Estimates from a network trained on simulations for known or invented materials (not simulated directly).

Crystal, Space group, System, Theory, Result
monoclinic BaUPtO5F2, P21/c, at 300 K, ML-r²SCAN, lattice thermal diffusivity (D_lat) 0.8 mm²/s
rhombohedral Fr3Li3Zn2Po5, R-3, -, ML-HSE, predicted E_g^dir (with SOC) 0.9 eV
tetragonal HoZr3TiCu6Ag, P4/nmm, -, ML-r²SCAN, fraction of incident sunlight absorbed by an opaque specimen 44 %
orthorhombic La3GaO6, Cmc21, -, ML-r²SCAN, highest longitudinal-optic mode frequency at the Brillouin zone centre 640 cm^-1